Machine-learning estimates, not calculations

[ML-estimated HSE06] silicon-I, Bi–Li complex (Bi_Si–Li_i): association energy for Bi_Si^0 + Li_i^+ -> (Bi_Si-Li_i)^+ (positive means attraction) = -0.03 eV
[ML-estimated HSE06] θ-Al2O3 (C2/m), N on O's site next to Zn on Al's site: association energy for N_O^- + Zn_Al^- -> (N_O-Zn_Al)^2- (positive means attraction) = -0.8 eV
[ML-predicted HSE06] rutile titanium dioxide, Al–Si complex (Al_Ti–Si_Ti): association energy for Al_Ti^- + Si_Ti^0 -> (Al_Ti-Si_Ti)^- (positive means attraction) = 0.06 eV
[estimated HSE06] zinc-blende AlAs (F-43m), Ba on Al's site next to Cl on As's site (remark: shallow levels aren't counted): (2+/+) CTL above the VBM = 0.07 eV
[ML-estimated HSE06] cubic boron arsenide (F-43m), F–Sn complex (F_As–Sn_B): association energy for F_As^0 + Sn_B^+ -> (F_As-Sn_B)^+ (positive means attraction) = 1.73 eV
[ML-estimated HSE06] alpha-quartz SiO2 (P3221), Nb on Si's site next to a vacancy of Si (remark: shallow levels aren't counted): (3-/4-) CTL above the VBM = 7.55 eV
[surrogate HSE06] monoclinic zirconia, Sb–N complex (Sb_Zr–N_i): association energy for neutral defects (positive means attraction) = 1.84 eV
[surrogate HSE06] hexagonal lanthanum oxide, C–Fe complex (C_La–Fe_i) (remark: shallow levels aren't counted): (4-/5-) CTL above the VBM = 4.58 eV
[estimated HSE06] 4H-silicon carbide (P63mc), vacancy-assisted diffusion of substitutional Ti on Si sites, charge state -2: migration barrier = 3.61 eV
[surrogate HSE06] ceria (CeO2) (Fm-3m), K–N complex (K_i–N_i): association energy for neutral defects (positive means attraction) = 1.79 eV
[surrogate HSE06] zinc-blende gallium arsenide, S–As complex (S_As–As_i): association energy for neutral defects (positive means attraction) = 1.43 eV
[ML-HSE06] β-silicon nitride (P63/m), Sn–Zr complex (Sn_Si–Zr_Si): association energy for EF at the VBM (positive means attraction) = -0.09 eV
[ML-HSE06] C-type scandium oxide, Be–F complex (Be_Sc–F_O): association energy for Be_Sc^- + F_O^+ -> (Be_Sc-F_O)^0 (positive means attraction) = 0.84 eV
[ML-predicted HSE06] zinc-blende ZnSe, O–Cu complex (O_Se–Cu_i): association energy for neutral defects (positive means attraction) = 0.33 eV
[ML-HSE06] BN (F-43m), Cl on N's site next to O on N's site: association energy for Cl_N^0 + O_N^+ -> (Cl_N-O_N)^+ (positive means attraction) = 1.45 eV
[ML-HSE06] m-hafnium oxide, Mo–Mn complex (Mo_Hf–Mn_i) (remark: shallow levels aren't counted): (0/-) CTL below the CBM = 1.49 eV